Surrogate-model predictions

| compound | space group | system | functional | remark | result |
|---|---|---|---|---|---|
| w-AlN | - | one Mn atom in place of a host Al atom and Sc on the Al sublattice on neighbouring sites | estimated HSE06 | - | binding energy (positive if they attract) (Mn_Al(0) + Sc_Al(0) → Mn_Al–Sc_Al(0)) 0.12 eV |
| silicon | - | Cu_i defect next to Bi on the Si sublattice | ML-predicted HSE06 | shallow levels aren't counted | +2/+1 ionization level above the VBM 0.62 eV |
| β-Ga2O3 | - | Ge(i) with charge 0 | estimated r2SCAN | - | energy barrier for diffusion (excluding formation) 0.51 eV |
| α-quartz SiO2 | P3221 | Ag at a site normally held by Si in the first coordination shell of Be substituting for Si | ML-estimated HSE06 | - | fixed-charge binding energy (q = 0) 2.46 eV |
| 4H-SiC | - | C on Si's site next to Ta on Si's site | ML-HSE06 | - | binding energy for all-neutral constituents 0.43 eV |
| polar orthorhombic HfO2 | - | Mo on Hf's site next to interstitial Fe | ML-predicted HSE06 | shallow levels aren't counted | transition level above valence band (+6/+5) 0.65 eV |
| ZrO2 | P21/c | vanadium migration by the interstitial mechanism, monoclinic, charge +1 | ML-estimated DFT-r2SCAN | - | migration barrier 2.56 eV |
| hexagonal BN | - | nearest-neighbor pair of substitutional gallium on the boron sublattice and substitutional carbon on the nitrogen sublattice | surrogate HSE06 | - | neutral binding energy 0.01 eV |
| sapphire (Al2O3) | - | In on the Al sublattice and substitutional Ag on the Al site on neighbouring sites | surrogate HSE06 | - | fixed-charge binding energy for Ag_Al(+1) + In_Al(0) → Ag_Al–In_Al(+1) 0.18 eV |
| zinc-blende GaAs | - | extra K atom between lattice sites in the first coordination shell of a single Fe atom replacing Ga | ML-predicted HSE06 | - | binding energy (positive if they attract) (Fe_Ga(0) + K_i(+1) → Fe_Ga–K_i(+1)) 0.18 eV |
| wurtzite GaN | - | Fe_Ga substitutional defect as a nearest neighbour of the Cu interstitial | ML-predicted HSE06 | - | Fermi-level-dependent binding energy at the conduction band's bottom 1.1 eV |
| tetragonal GeO2 | - | nearest-neighbor pair of Se in place of one O atom and Al on the Ge site | ML-predicted HSE06 | - | neutral complex dissociation energy 1.32 eV |